Properties predicted by machine learning for materials that may not exist (not simulated directly):

- InZn2PO2 in P2_13, no. 198: ML-r2SCAN+rVV10 bulk elastic modulus 101 GPa
- zirconium-tantalum-titanium-silicon glass (64 at.% Zr, 16 at.% Ta, 8 at.% Ti and 12 at.% Si): ML-DFT-r2SCAN (remark: a learned potential made the glass) formation energy relative to the pure elements -0.1 eV atom⁻¹
- HfNiBa2O6 in P-3m1, no. 164: ML-r2SCAN+U shear modulus μ 55 GPa
- Rb4O(101) in I4_1/amd, no. 141: ML-r2SCAN+rVV10 E_vac − EF 1.9 eV
- CuHf5B3 in P-1, no. 2: ML-DFT-r2SCAN estimated band gap 0.0 eV
- SnIn2Te in P4/nmm, no. 129: ML-r2SCAN+rVV10 estimated band gap 0.0 eV
- KTa0.5Nb0.5O3/SrSn0.5Ti0.5O3 on SrSn0.5Ti0.5O3(001): an ML model of a dielectric-dependent hybrid + SOC (remark: this method failed a lab check) valence-band offset (KTa0.5Nb0.5O3 minus SrSn0.5Ti0.5O3) 0.3 eV
- K in W at 400 K: ML-DFT-r2SCAN ΔG_seg (bulk → GB) -2.7 eV